| crystal | symmetry | method | free-carrier plasma frequency [eV] |
|---|---|---|---|
| Ir6Ni2Nb | C2/m | ML-r²SCAN | 3.88 |
| Cu5CoLa6 | Immm | ML-r²SCAN | 3.74 |